ML-HSE06 gives B14 Ca11 O32 (space group C2, monoclinic) a high-frequency polarizability α∞ of 53.8 Å³ per formula unit. ML-r2SCAN+rVV10 gives Ag1 Cd1 K2 Pr1 S4 (space group P2/c, monoclinic) a hole DOS mass mdh of 2.00 m_e. ML-r2SCAN gives Cr3Ga (space group Pm-3n) a SOC-corrected formation energy of -0.05 eV per atom. ML-r2SCAN gives As2 Ca1 Ru1 V1 (space group I4̄m2, tetragonal) an inverse volume compressibility of 79 GPa. ML-r2SCAN predicts that Ca2 F7 Ti12 (space group P6̄, hexagonal) has a Fermi velocity vF (rms) of 1.52 ×10⁵ m/s. ML-r2SCAN predicts that Ca3Au2Ga9 (space group Immm) has a ρ of 7.11 g/cm³. ML-r2SCAN predicts that LaGaO3 (space group P63cm) (at 300 K) has a percentage of lattice thermal conductivity from wave-like tunnelling of 10.6. ML-r2SCAN shifted to the HSE06 gap predicts that Li1 Sc1 Se3 Sr1 (space group C2/m, monoclinic) has a predicted E_onset − Eg of 0.714 eV.